Machine-learning estimates, not calculations

crystal & method & remark & work of separation [J/m²] \\
\hline
Ni3S2 (21-31) [R32]/Nb (111) [Im-3m] & ML-predicted r2SCAN+rVV10 & - & 3.64 \\
Th (110) [Fm-3m]/SrCaGe (100) [Pnma] & ML-predicted r2SCAN+rVV10 & this method failed a lab check: work of separation & 1.24 \\
Pm-3n V3Si(111) on Fd-3m Ge(111) & ML-predicted r2SCAN+rVV10 & this method failed a lab check: work of separation & 3.56 \\
Hf5Ge3 (10-10) [P6_3/mcm]/KH (110) [Fm-3m] & ML-predicted r2SCAN+rVV10 & this method failed a lab check: work of separation & 1.31 \\
Ta2B (101) [I4/mcm]/MgI2 (0001) [P-3m1] & ML-predicted r2SCAN+rVV10 & this method failed a lab check: work of separation & 0.55 \\
VB2 (10-11) [P6/mmm]/WB2 (0001) [P6_3/mmc] & ML-predicted r2SCAN+rVV10 & - & 5.25 \\
TiGe2 (010) [Fddd]/As2Se3 (010) [P2_1/c] & ML-predicted r2SCAN+rVV10 & this method failed a lab check: work of separation & 0.53 \\
Nb4N5 (001) [I4/m]/IrO2 (110) [P4_2/mnm] & ML-predicted r2SCAN+rVV10 & - & 3.14 \\